Properties predicted by machine learning (not simulated directly).

At the ML-r2SCAN+rVV10 level, Gd₃Ni₂Te (010) in Pmn2₁, No. 31 shows a work function of 3.63 eV.

According to ML-r2SCAN meta-GGA, Hf7S5 in C2/m has a shear modulus of 59 GPa.

According to ML-r2SCAN meta-GGA, Sc3Co4As in I4/mmm has a plasma frequency of 3.10 eV.

According to ML-r2SCAN meta-GGA, Fe₂Pd₇Rh₈ in Cmcm, No. 63 has a resistivity at 300 K of 23.1 μΩ cm.

At the ML-r2SCAN meta-GGA level, YScAl₆N₈ in Pm, No. 6 shows a formation energy of -1.58 eV per atom.

At the ML-r2SCAN meta-GGA level, Li₂MgCl₄ (011) in Imma, No. 74 shows a surface energy of 0.27 J/m².

At the ML-r2SCAN meta-GGA level, Nb₂V₃Fe in P6₃/mmc, No. 194 shows a plasma frequency of 2.93 eV.

According to ML-r2SCAN meta-GGA, VAl in Cmcm, No. 63 has a mean linear thermal expansion at 300 K of 10.3 ppm/K.

At the ML-HSE06 + spin-orbit coupling level, the interface of Si with Si₀.₇₈₁₂₅Ge₀.₂₁₈₇₅ (substrate: Si₀.₀₆₂₅Ge₀.₉₃₇₅(001)) (remark: this method failed a lab check) shows an electron barrier from the first layer into the second of 0.17 eV.

At the ML-r2SCAN and r2SCAN+rVV10 level, Mg₄TeSeO₂ in Pna2₁, No. 33 shows an electronic permittivity of 4.27.

At the ML-r2SCAN+rVV10 level, CsCr₃Se₄ in P6/mmm, No. 191 shows a predicted band gap of 0.00 eV.

At the ML-r2SCAN meta-GGA level, (Dy,Li)O_x-inserted amorphous SiO₂/HfO₂ (inserted cations: 75% Dy, 25% Li) (remark: a learned potential made the glass; this method failed a lab check; the HfO2 is largely crystalline) shows a threshold shift of -0.568 V.

At the ML-r2SCAN+rVV10 level, the Zn(0001)/rock salt-type NbN(110) interface (remark: this method failed a lab check) shows a work of separation of 2.22 J/m².

According to ML-r2SCAN meta-GGA, Tl₂ZnSn₃S₆ in Cc, No. 9 has a mean lattice thermal conductivity with one isotope of each element at 300 K by the Boltzmann equation in r2SCAN of 0.47 W/(m K).

According to ML-r2SCAN meta-GGA, La₆Al₇Ru₂RhAu₃ (113) in P4/mnc, No. 128 has a work function of 3.35 eV.

At the ML-r2SCAN+U level, CdMoF₆ in R-3, No. 148 shows a hole mass of 11.9 m_e.

At the ML-r2SCAN+rVV10 level, Rb4HCl3 in Cmmm shows a mean electron effective mass of 0.84 electron masses.

At the ML-r2SCAN+rVV10 level, CuPtS₄ in I4/mmm, No. 139 shows a bulk modulus of 77 GPa.

According to an ML model of a dielectric-dependent hybrid + spin-orbit coupling, β-In0.5Ga1.5O3/β-Al0.25Ga1.75O3 on β-Al0.75Ga1.25O3(010) (remark: this method failed a lab check) has a hole barrier from the first layer into the second of 0.07 eV.

At the ML-r2SCAN+U level, SiAs₂O₇ in Pa-3, No. 205 shows a formation energy of -1.76 eV per atom.

According to ML-r2SCAN meta-GGA, CsPdCrF6 in Pnma (at 300 K) has an isotopically pure lattice thermal conductivity of 1.19 W/(m K).

According to ML-r2SCAN+rVV10, Rb₆GaSb₃P in Fdd2, No. 43 has a hole mass of 3.7 m_e.

At the ML-r2SCAN meta-GGA level, a neutral S vacancy in In3AsS3 in Pmm2 (S-rich) shows a formation energy of 1.39 eV.

According to ML-r2SCAN meta-GGA, TiRh₃ on top of 4H-SiC(000-1) has an interface energy of 0.76 J/m².